Predictions of a model fitted to DFT (not calculations):

Within ML-r2SCAN+rVV10 shifted to the HSE06 gap, CaGeOsS2 (P63/m) is found to have a refractive index at 589 nm for light polarized along c of 3.97.

NaMg4Sb3O12 (R3, No. 146) was studied in ML-r2SCAN shifted to the HSE06 gap, where its refractive index at 589 nm for light polarized along c equals 1.82.

Cu2FeGdSe4 (I-42m, No. 121) was studied in ML-r2SCAN shifted to the HSE06 gap, where its refractive index at 589 nm for light polarized along c equals 3.75.

Within ML-r2SCAN+rVV10 shifted to the HSE06 gap, Ag3ZrTeI5 (Cm, No. 8) is found to have a refractive index at 589 nm for light polarized along c of 3.00.

Within ML-r2SCAN+rVV10 shifted to the HSE06 gap, Ba2SbAlS5 (Cmc21, No. 36) is found to have a refractive index at 589 nm for light polarized along c of 2.64.

Within ML-r2SCAN shifted to the HSE06 gap, Mg2SiTe4 (Pnma, No. 62) is found to have a refractive index at 589 nm for light polarized along c of 3.20.

Within ML-r2SCAN+rVV10 shifted to the HSE06 gap, RbLiMgTe2 (I-4m2) is found to have a refractive index at 589 nm for light polarized along c of 2.30.

Within ML-r2SCAN shifted to the HSE06 gap, Cs2SrV2O7 (I4/mmm) is found to have a refractive index at 589 nm for light polarized along c of 2.15.

ordered Ba3.75Sr1.25As3F (I4/mcm, No. 140) was studied in ML-r2SCAN shifted to the HSE06 gap, where its refractive index at 589 nm for light polarized along c equals 3.36.

Within ML-r2SCAN shifted to the HSE06 gap, Cs3MgH5 (I4/mcm, No. 140) is found to have a refractive index at 589 nm for light polarized along c of 1.75.

Rb2OsCl6 (I4/mmm, No. 139) was studied in ML-r2SCAN+rVV10 shifted to the HSE06 gap, where its refractive index at 589 nm for light polarized along c equals 2.03.

Within ML-r2SCAN+rVV10 shifted to the HSE06 gap, GaHgBr3 (Cmcm, No. 63) is found to have a refractive index at 589 nm for light polarized along c of 2.37.

Within ML-r2SCAN+U shifted to the HSE06 gap, Al2GeO5 (P-1) is found to have a refractive index at 589 nm for light polarized along c of 1.76.

Within ML-r2SCAN shifted to the HSE06 gap with spin–orbit coupling, Pb2IClF2 (P4mm, No. 99) is found to have a refractive index at 589 nm for light polarized along c of 2.30.

Ba2SiTe4 (Ama2, No. 40) was studied in ML-r2SCAN+rVV10 shifted to the HSE06 gap, where its refractive index at 589 nm for light polarized along c equals 2.88.

Within ML-r2SCAN shifted to the HSE06 gap, Rb7Sr5U4Te12S5 (Immm, No. 71) is found to have a refractive index at 589 nm for light polarized along c of 2.40.

Within ML-r2SCAN shifted to the HSE06 gap, ordered Mg0.5Zn0.5SiAs2 (I-4, No. 82) is found to have a refractive index at 589 nm for light polarized along c of 3.59.

Rb2PuI6 (P-3m1) was studied in ML-r2SCAN+rVV10 shifted to the HSE06 gap, where its refractive index at 589 nm for light polarized along c equals 2.14.

Mg3Si2O5(OH)4 (P31m) was studied in ML-r2SCAN+rVV10 shifted to the HSE06 gap, where its refractive index at 589 nm for light polarized along c equals 1.56.

K2AgVS4 (Fddd) was studied in ML-r2SCAN shifted to the HSE06 gap, where its refractive index at 589 nm for light polarized along c equals 2.45.

LaOAt (P4/nmm) was studied in ML-r2SCAN+rVV10 shifted to the HSE06 gap, where its refractive index at 589 nm for light polarized along c equals 2.25.

Within ML-r2SCAN shifted to the HSE06 gap, TlF4 (Pmna) is found to have a refractive index at 589 nm for light polarized along c of 1.83.

Na4Sr3P4 (Immm, No. 71) was studied in ML-r2SCAN+rVV10 shifted to the HSE06 gap, where its refractive index at 589 nm for light polarized along c equals 3.01.

Cr8Fe7NO32 (P21, No. 4) was studied in ML-r2SCAN+U shifted to the HSE06 gap, where its refractive index at 589 nm for light polarized along c equals 2.51.